Surrogate-model predictions

We ran estimated r2SCAN+rVV10 on cubic NdB6 (111) covered by hexagonal La (0001) and found that its work of separation is 2.13 J/m². When L12 VRh3 (100) covered by hexagonal LaGa2 (10-12) is calculated with estimated r2SCAN+rVV10, the work of separation is 3.38 J/m². We ran estimated r2SCAN+rVV10 on a film of Pb (111) on Si-terminated Mo5Si3 (110) (remark: this method has passed no lab check, and failed one on pairs that react) and found that its work of separation is 1.18 J/m². When P42/n Zr3Si(110) on Pm-3m NdHg(110) is calculated with estimated r2SCAN+rVV10, the work of separation is 2.49 J/m². We ran estimated r2SCAN+rVV10 on Fm-3m Al(110) on Im-3m Na(111) and found that its work of separation is 0.95 J/m². When β-Ag2MoO4 (111) covered by cubic Si (111) is calculated with estimated r2SCAN+rVV10, the work of separation is 1.85 J/m². We ran estimated r2SCAN+rVV10 on I4/mmm Th2N2Te(101) on I41/amd LuVO4(100) and found that its work of separation is 0.86 J/m². When orthorhombic ScAlN2 (100) [wurtzite (11-20)] covered by hexagonal Cd (0001) is calculated with estimated r2SCAN+rVV10 (remark: this method failed a lab check: work of separation), the work of separation is 1.15 J/m². We ran estimated r2SCAN+rVV10 on cubic AlAs (100) covered by double perovskite Ca3WO6 (001) and found that its work of separation is 1.98 J/m². We ran estimated r2SCAN+rVV10 on rhombohedral SmSI (0001) covered by bcc Mo (110) (remark: this method failed a lab check: work of separation) and found that its work of separation is 0.79 J/m². When orthorhombic SrGd2O4 (001) covered by tetragonal MoO2 (001) is calculated with estimated r2SCAN+rVV10 (remark: this method failed a lab check: work of separation), the work of separation is 1.85 J/m². When I-42d CuInS2(101) on P63/m Ba4Ta2O9(0001) is calculated with estimated r2SCAN+rVV10, the work of separation is 0.6 J/m². When hexagonal SrAgP (10-14) covered by B2 TiTc (100) is calculated with estimated r2SCAN+rVV10 (remark: this method failed a lab check: work of separation), the work of separation is 2.64 J/m². When CrB-type NiB (010) covered by CsCl-type PrHg (110) is calculated with estimated r2SCAN+rVV10, the work of separation is 2.43 J/m². We ran estimated r2SCAN+rVV10 on 4H-CdBr2 (0001) covered by rhombohedral Ba2PCl (0001) and found that its work of separation is 0.17 J/m². We ran estimated r2SCAN+rVV10 on monoclinic NbAs2 (001) covered by cementite-type Cr3C (010) and found that its work of separation is 4.83 J/m².